ML-HSE06 predicts that monoclinic O6F4Zn2N4 (space group P2_1/c, No. 14) has an estimated energy gap of 4.2 eV.
ML-r2SCAN with HSE06 band edges gives the point defect Na_Be in orthorhombic potassium beryllium phosphate (space group Pna2_1, No. 33) (growth conditions most conducive to defect formation) (remark: further charges may be stable) a formation energy with the Fermi level at midgap of 0.1 eV.
ML-r2SCAN predicts that orthorhombic BaCu3InS4 (space group Ama2, No. 40) has a formation enthalpy of -0.9 eV per atom.
ML-r2SCAN gives Ga-doped Au at 450 K an intergranular segregation free energy of -0.3 eV.
ML-r2SCAN+rVV10 gives tetragonal AgGe2AsSe6 (space group P-4m2, No. 115) an effective mass of electrons of 0.5 m_e.
ML-r2SCAN+rVV10 gives In2MoO4 (space group P-3m1) (remark: without LO-TO splitting) a highest-frequency Γ mode without LO–TO splitting of 887 1/cm.
ML-r2SCAN with HSE06 band edges gives the point defect As_S in cubic ordered ZnSe0.875S0.125 (space group F-43m, No. 216) (growth conditions most conducive to defect formation) (remark: further charges may be stable) a formation energy with the Fermi level at midgap of 0.4 eV.
ML-r2SCAN gives Zr3Lu on amorphous HfO2 with 2 O/nm² between them (remark: a learned potential made the glass) a work per unit area to separate the interface without relaxation of 3.9 J/m2.
ML-HSE06 gives the point defect B_Ge in cubic magnesium germanide (space group Fm-3m, No. 225) (remark: further charges may be stable) a trap level E_t − E_v (−/0) of 0.0 eV.
ML-r2SCAN+rVV10 gives a Ba5Sb4 (100)/tetragonal BaTiO3 (110) junction (remark: this method failed a lab check) a work of separation W_sep of 1.3 J/m2.
an ML model of the study of a defect (r2SCAN, against HSE06's band edges, with one trapped carrier's self-interaction removed) gives the point defect Ge_As in monoclinic Sr2As2Se6 (space group P2_1/c, No. 14) (remark: further charges may be stable) a ΔH_f of the defect at E_F = E_VBM + E_g/2 in its most favorable growth limit of 0.2 eV.
ML-r2SCAN predicts that orthorhombic CaAl10Cu7Ni2 (space group Imm2, No. 44) has a ρ(300 K) of 10 μΩ-cm.
ML-r2SCAN with HSE06 band edges predicts that 4H-SiC (0001) with a Pt3Si overlayer (remark: this method failed a lab check) has a Schottky barrier height for electrons of 1.9 eV.
ML-r2SCAN+rVV10 gives the Al (110)/ML SnSe contact an energy per unit area to separate the interface into unrelaxed slabs of 1.0 J/m2.
ML-r2SCAN predicts that triclinic GaSiBiPbO6 (space group P-1, No. 2) has an effective mass of electrons of 0.9 m_e.
ML-r2SCAN predicts that the orthorhombic YRuO3 (010) surface (space group Pnma, No. 62) (from the bulk band edges) has an ionisation energy of 4.9 eV.